# Properties predicted by machine learning for possibly hypothetical materials (not calculations)

With ML-r²SCAN, we obtain for the (31-2) surface of Ge2CoTi3N6 [P2/m] an OH adsorption energy (r2SCAN) of -0.8 eV.

With ML-HSE06 with spin-orbit coupling where it matters, over all directions, we obtain for ZnGaAlTe2Se2 [C2, No. 5] (carriers: both) an electron effective mass m* of 0.27 m₀.

Calculations on the NbN(100)/1L MoSSe (Se side down) contact with ML-r2SCAN+rVV10 yield an ideal work of separation (unrelaxed) of 0.9 J/m2.

Calculations on the junction between InAs and ZnSe, (001) orientation, at the in-plane lattice constant of GaAs with ML-HSE06 + spin-orbit coupling (remark: this method failed a lab check) yield a conduction band lineup (ZnSe measured from InAs) of 0.8 eV.

Calculations on Zn2CdO3 [P-3m1] with ML-r²SCAN yield an average LTC at room temperature excluding isotope scattering, from r2SCAN Boltzmann transport calculations of 5 W/(m K).

Calculations on a (331)-oriented zincblende PdH surface with ML-r²SCAN yield an E_surf of 0.8 J/m2.

Calculations on PbGeO3/PbTiO3 on LSAT(001) with an ML model of a dielectric-dependent hybrid + spin-orbit coupling (remark: this method failed a lab check) yield a valence band lineup (PbGeO3 measured from PbTiO3) of -0.4 eV.

With an ML model of a learned potential, we obtain for a-Ga0.12Si0.16Te0.72 a mass density ρm of 4.8 g cm⁻³.

With ML-r²SCAN, we obtain for a (112)-oriented ordered TaW0.5Mo0.5 surface [P4/mmm, No. 123] a work function φ of 4.2 eV.

Calculations on Ge4Si [P41212] with ML-r²SCAN yield an electron effective mass m* of 0.3 m₀.

With ML-r²SCAN, we obtain for Sm2Hf2O7 pyrochlore a total (electronic + ionic) dielectric constant of 31.

Calculations on I on Te's site in La2O2Te [I4/mmm] with ML-HSE (remark: further charges may be stable) yield an E(1+/0) - E_VBM of 2.7 eV.

With ML-r²SCAN, we obtain for a (112)-oriented Tc2TiGa3 surface [P4/mmm, No. 123] a work function φ of 4.5 eV.

Calculations on hexagonal CdS(11-20) covered by cubic C(110), coincidence cell 4 with ML-r2SCAN+rVV10 with HSE06 band edges yield a valence band lineup (C measured from CdS) of 0.3 eV.

Calculations on a neutral Ru vacancy in PdRuO3 [Pmma] (Ru-rich) with ML-r2SCAN+rVV10 yield a ΔEf of 2.9 eV.

With ML-r²SCAN, we obtain for La5AgAl2 [Pmm2, No. 25] a formation energy of -0.3 eV/atom.

Calculations on Li2AcCd2Cu23 [Fmmm] with ML-r²SCAN yield a plasma energy ħω_p of 5.0 eV.

With ML-r2SCAN+rVV10, we obtain for bilayer HfNCl (group 59) (remark: this method failed a lab check) a work of separation of 0.25 J/m2.

With ML-r²SCAN, we obtain for a neutral Li vacancy (V_Li) in ordered K0.5Li0.5Ta1.5Nb1.5O8 [C2/c, No. 15] (Li-rich conditions) a ΔEf of 5.5 eV.

With ML-r2SCAN+U, we obtain for BaBeO2 [Pmm2, No. 25] a shear elastic modulus of 38 GPa.

Calculations on Sc3RhIr2Sn3 [P-62m, No. 189] with ML-r²SCAN yield a plasma energy ħω_p of 3.5 eV.

With ML-HSE, we obtain for KTlF3 [P-1] a high-frequency dielectric constant ε∞ of 2.5.

Calculations on Au2CaPaS4 [P2/m, No. 10] with ML-HSE yield a predicted band-gap energy of 1.5 eV.

Calculations on SO [P-43m, No. 215] with ML-r²SCAN yield a predicted band-gap energy of 2.4 eV.

With ML-r²SCAN, we obtain for the (001) surface of TiGe2 [Cmcm] a work function φ of 4.4 eV.

Calculations on CrSiS [Cmcm, No. 63] with ML-r²SCAN yield a formation energy of -0.4 eV/atom.

With ML-r2SCAN+rVV10, we obtain for K2SrUSe4 [P2/m] a shear elastic modulus of 21 GPa.

With ML-HSE, we obtain for Ca4BiAsO [P1, No. 1] a high-frequency dielectric constant ε∞ of 7.5.

With ML-r2SCAN+D3, we obtain for a-Ge0.14As0.23Sb0.63 (remark: a learned potential made the glass) a formation energy of 0.0 eV/atom.

With ML-HSE, we obtain for V2Hg6As3F20 [R3, No. 146] a predicted band-gap energy of 0.8 eV.

Calculations on a (100)-oriented Ni5V2O12 surface [C2, No. 5] (from the bulk band edges) with ML-r2SCAN+U yield an ionization energy of 6.5 eV.

With ML-r²SCAN, we obtain for MoIr2Zn2 [Cmmm] a predicted band-gap energy of 0.0 eV.